Learned estimates of DFT results for real and hypothetical materials:

Within ML-r²SCAN with HSE06 band edges, a substitutional Cr impurity at the Sb site (CrSb) in orthorhombic Ca3Y2Sb4 (calcium yttrium antimonide) (space group P212121) (remark: further charges may be stable) is found to have a (+/0) charge transition level above the VBM of 0.0 eV.
Within ML-r²SCAN with HSE06 band edges, an O vacancy defect (VO) in cubic Sn(NO3)2 (space group P213) (remark: further charges may be stable) is found to have a (+/0) charge transition level above the VBM of 1.1 eV.
The Cs self-interstitial (Cs_i) in orthorhombic CsLiSe (cesium lithium selenide) (space group Pnma) was studied in ML-r²SCAN+rVV10 with HSE06 band edges (remark: further charges may be stable), where its (+/0) charge transition level above the VBM equals 3.2 eV.
Within ML-hybrid DFT (HSE06), S on the Zn site (SZn) in cubic ordered Cd0.25Zn0.75S (space group P-43m) (remark: further charges may be stable) is found to have a (+/0) charge transition level above the VBM of 0.8 eV.
A substitutional Ni impurity at the Sc site (NiSc) in monoclinic ordered Sc0.125Ga0.875N (space group Cm) was studied in ML-r²SCAN with HSE06 band edges (remark: further charges may be stable), where its (+/0) charge transition level above the VBM equals 0.6 eV.
Cu on the Cs site (CuCs) in tetragonal CsCuZnTe2 (cesium copper zinc telluride) (space group I-4m2) was studied in ML-hybrid DFT (HSE06) (remark: further charges may be stable), where its (+/0) charge transition level above the VBM equals 0.0 eV.
A substitutional C impurity at the O site (CO) in cubic antiperovskite K3OI was studied in ML-r²SCAN+rVV10 with HSE06 band edges (remark: further charges may be stable), where its (+/0) charge transition level above the VBM equals 1.6 eV.
A substitutional Cl impurity at the O site (ClO) in orthorhombic BeUO4 (beryllium uranium oxide) (space group Pbcm) was studied in ML-r²SCAN with HSE06 band edges (remark: further charges may be stable), where its (+/0) charge transition level above the VBM equals 2.4 eV.
Within ML-DD-RSH-CAM, a P vacancy defect (VP) in monoclinic AlIn4FeP6 (aluminum indium iron phosphide) (space group P21) (remark: further charges may be stable) is found to have a (+/0) charge transition level above the VBM of 0.9 eV.
The S self-interstitial (S_i) in cubic MgS (magnesium sulfide) (space group Fm-3m) was studied in ML-r²SCAN with HSE06 band edges (remark: further charges may be stable), where its (+/0) charge transition level above the VBM equals 0.8 eV.
Within ML-hybrid DFT (HSE06), a N vacancy defect (VN) in orthorhombic Ca3ZnN3 (calcium zinc nitride) (space group Cmcm) (remark: further charges may be stable) is found to have a (+/0) charge transition level above the VBM of 0.9 eV.
Within ML-hybrid DFT (HSE06), interstitial H in Cs8KYZr3Sb4As4 (space group C2) (remark: further charges may be stable) is found to have a (+/0) charge transition level above the VBM of 0.7 eV.
A substitutional In impurity at the Cd site (InCd) in monoclinic Ag2CdSnTe2Se2 (space group C2) was studied in ML-hybrid DFT (HSE06) (remark: further charges may be stable), where its (+/0) charge transition level above the VBM equals 0.7 eV.
A substitutional Mg impurity at the Cu site (MgCu) in tetragonal BaCu2O2 (barium copper oxide) (space group I41/amd) was studied in ML-hybrid DFT (HSE06) (remark: further charges may be stable), where its (+/0) charge transition level above the VBM equals 2.4 eV.
Mg vacancy in MgGeAsP (space group I212121) was studied in ML-DD-RSH-CAM (remark: further charges may be stable), where its (+/0) charge transition level above the VBM equals 0.5 eV.
A substitutional N impurity at the Se site (NSe) in monoclinic Sr6SeS5 (space group C2/m) was studied in ML-hybrid DFT (HSE06) (remark: further charges may be stable), where its (+/0) charge transition level above the VBM equals 0.7 eV.
A substitutional N impurity at the O site (NO) in tetragonal Ba4Hf3O10 (barium hafnium oxide) (space group I4/mmm) was studied in ML-hybrid DFT (HSE06) (remark: further charges may be stable), where its (+/0) charge transition level above the VBM equals 1.4 eV.
A substitutional Mn impurity at the Mg site (MnMg) in rocksaline MgMoN2 was studied in ML-hybrid DFT (HSE06) (remark: further charges may be stable), where its (+/0) charge transition level above the VBM equals 0.1 eV.
Within ML-hybrid DFT (HSE06), Al on Sc's site in Sc2Te3O12 (space group Pbcn) (remark: further charges may be stable) is found to have a (+/0) charge transition level above the VBM of 0.7 eV.
Within ML-r²SCAN with HSE06 band edges, Sr on the Ca site (SrCa) in monoclinic SrCa2(NbO4)2 (space group P21/c) (remark: further charges may be stable) is found to have a (+/0) charge transition level above the VBM of 1.0 eV.
The O self-interstitial (O_i) in rhombohedral Ba7Zr(BO3)6 (space group R-3) was studied in ML-hybrid DFT (HSE06) (remark: further charges may be stable), where its (+/0) charge transition level above the VBM equals 0.5 eV.
Within ML-r²SCAN with HSE06 band edges, a Sb vacancy defect (VSb) in monoclinic Zn3Sb2P4 (space group P21) (remark: further charges may be stable) is found to have a (+/0) charge transition level above the VBM of 0.5 eV.
Ni on Li's site in Li3PO4 (space group Pmn21) was studied in ML-r²SCAN with HSE06 band edges (remark: further charges may be stable), where its (+/0) charge transition level above the VBM equals 4.2 eV.
A substitutional F impurity at the Se site (FSe) in orthorhombic RbAgSe4 (rubidium silver selenide) (space group P212121) was studied in ML-r²SCAN+rVV10 with HSE06 band edges (remark: further charges may be stable), where its (+/0) charge transition level above the VBM equals 0.5 eV.